Approximate values: calculated results with some random noise added.

Property: binding energy (positive if they attract) (between neutral defects); system: F_O–N_O in tetragonal rutile stannic oxide; approximate HSE06 value: 1.07 eV.
If approximate r2SCAN+rVV10 with HSE06 band edges is used for hexagonal MoS2(0001)/cubic CdSe(111)A, the resulting valence offset (film less substrate) is about -0.25 eV.
The predicted metastable transition level below conduction band (+2/+1) for Si_Al–Vac_As in aluminum arsenide (remark: Si_Al–v_As can rearrange into a lower defect), using approximate HSE06, is about 1.25 eV.
According to approximate dielectric-dependent hybrid + SOC, the hole barrier from the first layer into the second for CaSnO3/KTaO3 on KTa0.75Nb0.25O3(001) equals about -0.73 eV.
Method: approximate HSE06 + SOC; property: shift of the electron barrier; structure: In for Ge in plane 1 (site 2, with 2 Ti, 2 Ge and 2 Si as neighbours) at a contact of amorphous Ti0.50(Si,Ge)0.50 on Si0.5Ge0.5, sample 4; value: 0.0 eV.
Estimated hole barrier from the lower sheet into the upper for LaOCl on Mo0.25W0.75Te2 (remark: this method failed a lab check: barrier for holes) (approximate r2SCAN+rVV10 with HSE06 band edges): about 2.97 eV.
Estimated electron barrier from the lower sheet into the upper for 1L-PtS2/1L-PtTeS (approximate r2SCAN+rVV10 with HSE06 band edges): 0.4 eV.
Q: What is the approximate r2SCAN+rVV10 with HSE06 band edges conduction offset (film less substrate) for cubic CdSe(110)/half-Heusler HoNiSb(110) (remark: 4f levels left out)? A: about -1.18 eV.
For Ga0.3125Al0.6875P/Al0.75In0.25P on Al0.6875Ga0.3125P(001), approximate HSE06 + SOC gives the electron barrier from the first layer into the second as about -0.16 eV.
The approximate r2SCAN+rVV10 with HSE06 band edges result for the hole barrier from the lower sheet into the upper of PtSeS on HfSSe (remark: this method failed a lab check: barrier for holes) is 0.42 eV.
Next is Mo in Pt at 700 K, where approximate r²SCAN puts the free energy of segregation to grain boundaries at 0.1 eV.
The approximate PBE0 functional places the binding energy (positive if they attract) (H_i(+1) + H_i(+1) → H_i–H_i(+2)) for H_i–H_i in magnesia at about -0.41 eV.
With the approximate r²SCAN functional, the migration barrier (in all three dimensions) for P migration by the interstitial mechanism in Sc2O3 (Ia-3, bixbyite, charge +5) (remark: r2SCAN's barrier changed by -0.66 eV from the smaller supercell to the larger, so it may not be converged in the cell's size) works out to about 2.24 eV.
For Ca diffusing interstitially in gallium(III) phosphide (+2 charge state), the migration barrier (in all three dimensions) at the approximate HSE06 level of theory is 1.8 eV.
Estimated hole barrier from the first layer into the second for Hg0.3125Mg0.6875S0.0625Se0.9375/Cd0.4375Mg0.5625S on InP(001) (approximate HSE06 + SOC): about 0.71 eV.
What does approximate r²SCAN give for the top of the highest hop in which the guest moves of vacancy-assisted diffusion of substitutional Ge on Mo sites in molybdenum? 0.00 eV.
